Estimated by a model fitted to DFT

Within ML-predicted r²SCAN+rVV10, Pm-3m ErMg(110) on Fm-3m VH2(110) is found to have a work of separation of 2.61 J m-2. Within ML-predicted r²SCAN+rVV10, Y2C(10-14) on a trigonal SiO2(10-10) substrate (remark: this method failed a lab check: work of separation) is found to have a work of separation of 2.99 J m-2. Within ML-predicted r²SCAN+rVV10, a film of Ir(111) on CrB-type TaB(111) (remark: this method has passed no lab check, and failed one on pairs that react) is found to have a work of separation of 5.25 J m-2. Within ML-predicted r²SCAN+rVV10, ThIr5(0001) on a CoGa3(111) substrate is found to have a work of separation of 4.23 J m-2. P6422 TaSi2(0001) on P63/mmc Ti(0001) was studied in ML-predicted r²SCAN+rVV10, where its work of separation equals 4.85 J m-2. CoSi2(111) on a NbTe2(20-1) substrate was studied in ML-predicted r²SCAN+rVV10, where its work of separation equals 0.73 J m-2. fcc Co(110) on a Cu6Sn5(001) substrate was studied in ML-predicted r²SCAN+rVV10, where its work of separation equals 3.11 J m-2. Within ML-predicted r²SCAN+rVV10, P6/mmm BaAg5(10-10) on I4/mmm Ca4P2O(001) (remark: this method failed a lab check: work of separation) is found to have a work of separation of 1.06 J m-2. Within ML-predicted r²SCAN+rVV10, I4/mcm Nb5Si3(101) on Pnnm RuP2(001) (remark: this method failed a lab check: work of separation) is found to have a work of separation of 4.07 J m-2. Within ML-predicted r²SCAN+rVV10, TiC(100) on a CaBr2(010) substrate (remark: this method failed a lab check: work of separation) is found to have a work of separation of 0.29 J m-2. Within ML-predicted r²SCAN+rVV10, PdTe2(0001) on a Zr5Si3(0001) substrate is found to have a work of separation of 2.6 J m-2. Within ML-predicted r²SCAN+rVV10, Nb(110) on CoSi(110) (FeSi structure) (remark: this method has passed no lab check, and failed one on pairs that react) is found to have a work of separation of 3.91 J m-2. YGa2(10-11) on an Al(111) substrate was studied in ML-predicted r²SCAN+rVV10, where its work of separation equals 1.79 J m-2. tetragonal YSi2(103) on a tetragonal GeO2(100) substrate was studied in ML-predicted r²SCAN+rVV10 (remark: this method failed a lab check: work of separation), where its work of separation equals 0.94 J m-2. β-W(100) on a HfSi(110) substrate was studied in ML-predicted r²SCAN+rVV10, where its work of separation equals 4.87 J m-2. ThP(100) on a W2B(211) substrate was studied in ML-predicted r²SCAN+rVV10, where its work of separation equals 3.07 J m-2. Within ML-predicted r²SCAN+rVV10, ZrS(001) on a Ti3Al(10-10) substrate is found to have a work of separation of 2.33 J m-2. AlB2-type YSi2(11-20) on a Sr4P2O(001) substrate was studied in ML-predicted r²SCAN+rVV10 (remark: this method failed a lab check: work of separation), where its work of separation equals 0.73 J m-2. Within ML-predicted r²SCAN+rVV10, As2Se3(010) on a CsH(110) substrate is found to have a work of separation of 0.44 J m-2. SiC(110) (F-43m) on a hexagonal GaN(0001)B substrate was studied in ML-predicted r²SCAN+rVV10, where its work of separation equals 2.59 J m-2. Within ML-predicted r²SCAN+rVV10, Os(10-11) on a Rb2Se(110) substrate (remark: this method failed a lab check: work of separation) is found to have a work of separation of 1.21 J m-2. Na(100) on an Ir2P(100) substrate was studied in ML-predicted r²SCAN+rVV10, where its work of separation equals 1.9 J m-2. Zn(0001) on a TbHg(111) substrate was studied in ML-predicted r²SCAN+rVV10, where its work of separation equals 1.87 J m-2. Within ML-predicted r²SCAN+rVV10, a film of Sc(0001) on Si-terminated W5Si3-type Mo5Si3(110) (remark: this method has passed no lab check, and failed one on pairs that react) is found to have a work of separation of 3.59 J m-2.